CsLi2Sb (Fm-3m, No. 225), strontium-for-cesium substitution by ML-HSE06 (remark: further charges may be stable) -> acceptor ionization energy (-/0) 1.6 eV
Li2PtBr6 (P-31m, No. 162) by ML-r²SCAN+rVV10 -> effective mass of holes 2.2 m₀
Sc8Si3Ni6Te5W (P-42m, No. 111) by ML-r2SCAN (remark: without LO-TO splitting) -> highest Γ-point phonon frequency 355 1/cm
sodium hexatitanate (C2/m, No. 12) by ML-r²SCANh -> electronic part of the relative permittivity (ε_el) 4.4
La3HfMn2Ge4B2 (Cm) by ML-r2SCAN -> bulk modulus K 85 GPa
(100)-oriented Th2Si surface (I4/mcm, No. 140) by ML-r2SCAN -> work function Φ 3.0 eV
amorphous Sb30Ge6Te43Se21 by ML-r²SCAN+rVV10 (remark: a learned potential made the glass) -> modulus of elasticity in tension 20 GPa
Sr2Pt3GeSb4 (P-4m2, No. 115) by ML-HSE06 -> estimated bandgap energy 0.0 eV
(102)-oriented Ca2AuGa7 surface (P4mm, No. 99) by ML-r2SCAN -> work function Φ 4.0 eV
Au (Im-3m), Au migration by the vacancy mechanism, path: the easiest by ML-r²SCAN on a learned potential's paths -> diffusion energy barrier 0.5 eV
Tl2Ta2N3 (P4/nmm, No. 129) by ML-PBEsol -> modulus of rigidity 34 GPa
β-Al0.5Ga1.5O3–β-AlIn0.5Ga0.5O3 heterointerface, pseudomorphic on β-Al1.25In0.25Ga0.5O3(001) by an ML model of a dielectric-dependent hybrid + spin-orbit coupling (remark: this method failed a lab check) -> E_c(second layer) - E_c(first layer) -0.3 eV
Cd/amorphous HfO2 interface by ML-r2SCAN (remark: a learned potential made the glass; this method failed a lab check) -> metal gate effective work function 3.8 eV
amorphous Ta67B17Se16 oxide by ML-r2SCAN (remark: a learned potential made the glass) -> low-frequency dielectric constant 15
amorphous Si0.73Al0.18P0.09O1.955 by ML-r²SCAN+rVV10 (remark: a learned potential made the glass) -> ρ 2.3 g/cc
Sr3CuAg2 (Cmcm, No. 63) by ML-r²SCAN+rVV10 -> modulus of rigidity 14 GPa
amorphous Ag oxynitride with 60% N by ML-r2SCAN (remark: a learned potential made the glass) -> low-frequency dielectric constant 20
amorphous Nb0.61Ta0.17La0.14Si0.08O2.32 by ML-r2SCAN (remark: a learned potential made the glass) -> low-frequency dielectric constant 20
Si/Si0.375Ge0.59375Sn0.03125 on Si(001) by ML-HSE06 + spin-orbit coupling (remark: this method failed a lab check) -> E_v(first layer) - E_v(second layer) -0.7 eV
Zr4Tl2IBr13 (Pbca, No. 61) by ML-r²SCAN+rVV10 -> estimated bandgap energy 1.2 eV
P-6m2 NbN(10-10) on I-42m NiSi3P4(100), fit 2 by ML-r²SCAN+rVV10 with HSE06 band edges (remark: this method failed a lab check) -> n-type Schottky barrier 0.5 eV
(301)-oriented ScVSi surface (I4/mmm, No. 139) by ML-r2SCAN -> work function Φ 3.9 eV
Ca2SnPdPt6O15 (P-1, No. 2), palladium-on-tin antisite defect by ML-HSE06 (remark: further charges may be stable) -> acceptor ionization energy (-/0) 0.5 eV
W on AlGaN2(0001) by ML-r2SCAN -> interfacial energy σ 2.1 J m⁻²
amorphous Al16Ca5Co69Hf10 by ML-r2SCAN (remark: a learned potential made the glass) -> formation energy per atom -0.1 eV/atom
(001)-oriented scandium surface (I4/mmm, No. 139) by ML-r2SCAN -> surface energy 1.2 J m⁻²
amorphous SiO2/HfO2 gate stack with 75% Sr–25% Be oxide dipole layer by ML-r2SCAN (remark: a learned potential made the glass; this method failed a lab check; the HfO2 is largely crystalline) -> change in threshold voltage -0.96 V
film of CuZn (110) on ScPO4 (100) by ML-r²SCAN+rVV10 with HSE06 band edges -> n-type Schottky barrier 2.0 eV
AgCuHgGeS4 (I-4), As on Ge's site, in the growth that favours it most by ML-r²SCAN with HSE06 band edges (remark: further charges may be stable) -> formation energy ΔE_f with the Fermi level at the center of the bandgap 0.6 eV
SrLaMn3F12 (Pnma, No. 62) by ML-r²SCAN+U -> conduction-band effective mass 9 m₀
(001)-oriented NiPdGe surface (P4/nmm, No. 129) by an ML model of the study of adsorption in HSE06+D4 (starting from r²SCAN's structures) -> E_ads(O) from HSE06+D4 1.8 eV
Pd6AlSn (P4/mmm, No. 123) by ML-r2SCAN -> bulk modulus K 172 GPa